# Neural-network predictions for possibly hypothetical materials (not first-principles results)

Crystal	Symmetry	Case	Method	Remark	Result
ScMgGa	#59	-	ML-DFT (r2SCAN)	-	bulk elastic modulus 65 GPa
Mg2BeHgS4	#121	Cl_S, optimal growth conditions for forming the defect	ML-r2SCAN with HSE06 band edges	further charges may be stable	defect formation enthalpy with the Fermi energy at midgap 0.46 eV